GaSn$_3$I$_5$FCl$_3$ in P$\bar{3}$; ML-HSE06+D3; estimated band gap 2.61 eV
Cs$_2$GaAlSe$_4$ in C2/c; ML-r²SCAN+rVV10; isotopically pure average lattice thermal conductivity at 300 K (r2SCAN, BTE) 0.45 W/(m K)
silver (100)/cesium hexachlorostannate (111) interface; ML-r²SCAN+rVV10 (remark: this method failed a lab check); interface separation energy 0.45 J/m²
LiAsN$_2$ in Pna2$_1$; ML-r²SCAN; average linear thermal expansion coefficient at 300 K 8.6 ppm/°C
AgBiO2 in Ibam; ML-GW (G₀W₀@r²SCAN); estimated band gap 2.47 eV
W(110) on Hf-ended SrHfO3(010) (orthorhombic perovskite structure); ML-r²SCAN+rVV10 with HSE06 band edges; n-type barrier height 2.07 eV
Hg$_{0.5}$Cd$_{0.5}$S$_{0.8125}$Te$_{0.1875}$/indium arsenide interface, strained to GaSb (001); ML-HSE06 with spin–orbit coupling (remark: this method failed a lab check); valence-band edge of Hg$_{0.5}$Cd$_{0.5}$S$_{0.8125}$Te$_{0.1875}$ above that of InAs -0.44 eV
Ac$_2$Sn$_3$Te$_4$Se$_2$ in P3; ML-HSE06; estimated band gap 1.20 eV